Rough figures, taken from calculations and perturbed at random

Compound & System & Theory & Binding energy (E_F at midgap, > 0 is attractive) [eV] \\
\hline
4H-SiC & P–F complex (P_C–F_i) & approximate hybrid DFT (HSE06) & 0.62 \\